1. amorphous Si54Y42Ba4 oxide: ML-r2SCAN with HSE06's shift (remark: a learned potential made the glass; this method failed a lab check) estimated Tauc gap energy ET 6.35 eV
2. CdF4KRb (I4mm): ML-r²SCAN hole effective mass mh* 1.75 mₑ
3. AlBiF6 (R-3), substitutional Ti on the Al site: ML-HSE (remark: further charges may be stable) (+1/0) thermodynamic transition level above the valence band edge 4.02 eV
4. Pt(001) on Bi2O3(−101) (bismite structure): ML-r2SCAN+rVV10 with HSE06 band edges electron barrier height 1.93 eV